Approximate values: calculated results with some random noise added.

We report the approximate HSE06 binding energy (positive if they attract) (between neutral defects) for the complex formed by a scandium dopant on an aluminum site and a carbon dopant on a nitrogen site in wurtzite aluminum nitride (P6₃mc) as 1.1 eV.
In approximate r²SCAN, the segregation energy (from the interior of Ge) associated with Mg_Ge or Mg_Si at the Si₀.₅Ge₀.₅/Ge(001) heterointerface (at a coverage of 0.78 × 10¹⁴ atoms cm⁻²) (remark: the alloy is an ordered stand-in) is 0.1 eV.
The approximate r²SCAN prediction for the upper bound on the migration barrier (in all three dimensions) of the silicon–vacancy pair moving on the yttrium sublattice in yttrium oxyfluoride (YOF) (R3̄m, rhombohedral, 2- charge state) is about 5.31 eV.
In this work, the conduction offset (film less substrate) for a Mg₃Nb₆O₁₁(011̄2) [P3̄m1]/CsAu(110) [Pm3̄m] stack at the approximate r²SCAN+rVV10 with HSE06 band edges level is about 0.4 eV.
